Values estimated by a neural network for possibly hypothetical materials (not first-principles results)

1. interface of In0.1875Ga0.8125P0.1875Sb0.8125 with GaP1−xSbx (x = 0.875), coherently strained to (001)-oriented GaSb: ML-HSE06 + spin-orbit coupling (remark: this method failed a lab check) conduction band offset ΔEc (positive if lower in In0.1875Ga0.8125P0.1875Sb0.8125) 0.1 eV
2. interface of GaSb with AlAs1−xSbx (x = 0.75), coherently strained to (001)-oriented In0.625Ga0.375Sb: ML-HSE06 + spin-orbit coupling (remark: this method failed a lab check) conduction band offset ΔEc (positive if lower in GaSb) 0.4 eV